Machine-learning estimates, not calculations

N interstitial [+1] in α-Al2O3 was studied in ML-predicted HSE06, where its long-range migration barrier equals 2.89 eV.
Within surrogate HSE06, C on N's site next to Na on Si's site in β-Si3N4 is found to have a binding energy for E_F pinned at the conduction band's bottom of -2.25 eV.
Within surrogate HSE06, Bi on Ge's site next to Li on Ge's site in diamond-cubic Ge (Fd-3m) is found to have an equilibrium binding energy at the conduction band's bottom of 1.2 eV.
Within ML-estimated HSE06, W substituting for Hf next to a single Fe atom replacing Hf in hafnon, HfSiO4 is found to have a binding energy for all-neutral constituents of 2.58 eV.
The In_Ga-Fe_i complex in wurtzite GaN was studied in ML-estimated HSE06, where its binding energy of the neutral pair equals 0.1 eV.
Within surrogate r2SCAN, Ti migration by the vacancy mechanism in BAs (F-43m) (zinc-blende, on B's site, paired with a vacancy of B, charge 0) is found to have a rate-limiting migration barrier of 3.94 eV.
Within estimated r2SCAN, Ge atom at an interstitial site [-2] in garnet Y3Al5O12 is found to have a migration barrier of 0.88 eV.
Within surrogate HSE06, Zr substituting for In paired with Ag substituting for In at nearest-neighbour distance in c-In2O3 (remark: shallow levels aren't counted) is found to have a distance of the 0/-1 level below the conduction band of 1.51 eV.
The Ga_Sn-Ni_Sn complex in tetragonal rutile SnO2 was studied in surrogate HSE06 (remark: shallow levels aren't counted), where its 0/-1 charge-state transition energy above the VBM equals 0.99 eV.
Within ML-estimated r2SCAN, Sc on Zn moving with a neighbouring V_Zn in the -1 charge state in ZnSe (F-43m) (zinc-blende) is found to have a migration energy of 1.49 eV.
Within ML-estimated r2SCAN, mobile interstitial Au with charge +1 in BeO (wurtzite) is found to have an activation energy for migration of 0.77 eV.
The Sb_Zn-Sc_Zn pair in wurtzite ZnO was studied in estimated HSE06 (remark: shallow levels aren't counted), where its E(+4/+3) − E_VBM equals 1.07 eV.
Within estimated HSE06, H on C's site next to a vacancy of C in C (Fd-3m) is found to have an association energy for H_C(-1) + v_C(+2) → H_C–v_C(+1) of 4.37 eV.
Within ML-predicted HSE06, the nearest-neighbour configuration of N on the S sublattice and one Si atom in place of a host S atom in 2H-MoS2 (P63/mmc) is found to have a binding energy (positive if they attract) (Fermi level at the conduction band's bottom) of -0.16 eV.
Within surrogate HSE06, the Ga_O-Sn_Ti complex in rutile TiO2 (remark: shallow levels aren't counted) is found to have a transition level above valence band (0/-1) of 2.54 eV.
Cl on N's site next to P on Al's site in wurtzite AlN (P63mc) was studied in estimated HSE06, where its binding energy (Fermi level at mid-gap) equals -0.96 eV.
The nearest-neighbour pair of Ag substituting for Zr and the W-on-Hf substitution in HfZrO4 (Pc) (an ordered alloy) was studied in ML-estimated HSE06, where its binding energy of the 0 complex equals 1.01 eV.
K at an interstitial site with a single Cu interstitial as its nearest neighbour in α-quartz SiO2 was studied in estimated HSE06, where its charge-conserving binding energy for Cu_i(+2) + K_i(+1) → Cu_i–K_i(+3) equals -1.35 eV.
The nearest-neighbour configuration of C on the O sublattice and Ba substituting for Zr in monoclinic ZrO2 (P21/c) was studied in ML-HSE06 (remark: shallow levels aren't counted), where its transition level above valence band (-1/-2) equals 3.43 eV.
The As_O-N_i pair in monoclinic HfO2 was studied in ML-estimated HSE06, where its binding energy (positive if they attract) (As_O(+4) + N_i(+2) → As_O–N_i(+6)) equals 0.34 eV.
Carbon on the silicon site beside arsenic replacing a germanium atom in zinc-blende SiGe (F-43m) (an ordered alloy) was studied in ML-predicted HSE06 (remark: shallow levels aren't counted), where its ε(0/-1) referenced to the valence band edge equals 0.96 eV.
Within estimated HSE06, the 1NN complex of Al occupying one Si site with interstitial N in 3C-SiC (F-43m) is found to have a binding energy evaluated at the conduction band's bottom of -0.13 eV.
A vanadium interstitial defect neighboring Y-site Hf in C-type yttrium(III) oxide was studied in ML-predicted HSE06, where its E_bind for (Hf_Y–vanadium_i)[+3] formed from Hf_Y[+1] + vanadium_i[+2] (positive means attraction) equals -0.38 eV.
C on B's site next to Ta on B's site in h-BN (P63/mmc) was studied in ML-HSE06 (remark: shallow levels aren't counted), where its transition level below conduction band (-1/-2) equals 0.18 eV.
The Ru interstitial in the +1 charge state in orthorhombic Si2N2O was studied in ML-predicted r2SCAN, where its diffusion barrier equals 0.59 eV.
The interstitial Sb atom carrying total charge -1 in LaAlO3 (rhombohedral) was studied in estimated r2SCAN, where its migration barrier equals 0.87 eV.
Within surrogate HSE06, W in interstitial configuration with charge +3 in quartz-type GeO2 is found to have a migration barrier of 1.42 eV.
Within surrogate HSE06, the Cu_i-K_i complex in β-Ga2O3 (remark: shallow levels aren't counted) is found to have a transition level for +3/+2 relative to the VBM of 1.5 eV.
Within ML-HSE06, a complex of substitutional Ga on the P sublattice and Zr in place of one In atom in zinc-blende InP (remark: shallow levels aren't counted) is found to have a ε(0/-1) above the valence band maximum of 0.8 eV.
Within ML-HSE06, F on the Te site paired with a Te vacancy with charge +1 in ZnTe (F-43m) (zinc-blende) is found to have a rate-limiting migration barrier of 2.04 eV.
Substitutional H on the Ni sublattice diffusing with a Ni vacancy in NiSi (Pnma) (orthorhombic) was studied in ML-predicted r2SCAN, where its migration energy equals 1.46 eV.
Within ML-predicted HSE06, substitutional Cl on the P site next to Se occupying one P site in zinc-blende GaP is found to have a complex binding energy with E_F at the valence band's top of -0.61 eV.